Estimated by a model fitted to DFT

Q: What does ML-estimated r2SCAN+rVV10 give for a film of CoPt(101) on rhombohedral alumina(01-12) (remark: this method failed a lab check: work of separation)?
A: The work of interfacial separation is 1.82 J m⁻².

Q: What does ML-estimated r2SCAN+rVV10 give for a film of TmAu(100) on nickel arsenide (10-10)?
A: The work of interfacial separation is 2.93 J m⁻².

Task: estimate the ML-estimated r2SCAN+rVV10 result for a film of bismuth metasilicate (110) on lanthanum ferrite (100).
Answer: work of interfacial separation 1.58 J m⁻²

Q: What does ML-estimated r2SCAN+rVV10 give for a film of niobium monoboride (001) on tungsten carbide (10-11)?
A: The work of interfacial separation is 4.39 J m⁻².

Task: estimate the ML-estimated r2SCAN+rVV10 result for a film of Ti4O5(100) on nickel nitride (0001).
Answer: work of interfacial separation 3.67 J m⁻²

Task: estimate the ML-estimated r2SCAN+rVV10 result for the tetragonal zirconia-structured zirconia(101)/lanthanum(111) interface (remark: this method failed a lab check: a work of adhesion's change between two substrates).
Answer: work of separation (WoS) 1.47 J m⁻²

Q: What does ML-estimated r2SCAN+rVV10 give for P4/mmm TiAlN2(110) [rock salt (100)] on P6/mmm NdGa2(10-12)?
A: The work of interfacial separation is 1.62 J m⁻².

Q: What does ML-estimated r2SCAN+rVV10 give for a film of gallium fluoride (10-14) on barium orthovanadate (0001)?
A: The work of interfacial separation is 0.51 J m⁻².